Compound & Theory & Remark & Ideal work of separation [J/m2] \\
\hline
Mg (0001)/Mo (111) & ML-r2SCAN+rVV10 & this method failed a lab check & 2.65 \\